These calculated values have been blurred a little, so none is exact.

For a system consisting of the Ag host with Ca solute at T = 400 K, the approximate DFT (r2SCAN) GB segregation free energy is about -0.5 eV.
The GB segregation free energy obtained with approximate DFT (r2SCAN) for the Co host with H solute at T = 550 K is -0.19 eV.
Approximate DFT (r2SCAN) GB segregation free energy for the Mo host with Te solute at T = 500 K: about -1.30 eV.
Evaluating the GB segregation free energy for the Ag host with P solute at T = 550 K with approximate DFT (r2SCAN) gives about -0.4 eV.
Going by approximate DFT (r2SCAN), the GB segregation free energy for Rh in Ru at 900 K should be -0.06 eV.
The entry for the Ru host with vanadium solute at T = 800 K records the approximate DFT (r2SCAN) GB segregation free energy as about -0.2 eV.
For the Al host with Sr solute at T = 500 K, the approximate DFT (r2SCAN) GB segregation free energy is -1.64 eV.
At the approximate DFT (r2SCAN) level, the GB segregation free energy for the Ta host with B solute at T = 550 K is -3.10 eV.
Approximate DFT (r2SCAN) GB segregation free energy for the W host with Cd solute at T = 550 K: -1.51 eV.
For the Ta host with Si solute at T = 650 K, the GB segregation free energy at the approximate DFT (r2SCAN) level of theory is about -1.58 eV.
The approximate DFT (r2SCAN) value of the GB segregation free energy for the Ni host with Rh solute at T = 850 K is about -0.20 eV.
Next is Sc in Al at 600 K, where approximate DFT (r2SCAN) puts the GB segregation free energy at about -0.3 eV.
For a system consisting of the Pd host with Li solute at T = 800 K, the approximate DFT (r2SCAN) GB segregation free energy is about 0.12 eV.
Our approximate DFT (r2SCAN) estimate of the GB segregation free energy for the Al host with Ga solute at T = 450 K is about -0.20 eV.
We consider the Ru host with N solute at T = 400 K, for which the approximate DFT (r2SCAN) GB segregation free energy is -1.1 eV.
Turning to the Ru host with Br solute at T = 500 K, the approximate DFT (r2SCAN) GB segregation free energy amounts to -1.8 eV.
With exchange and correlation described by approximate DFT (r2SCAN), the GB segregation free energy for the Ru host with N solute at T = 400 K is -1.27 eV.
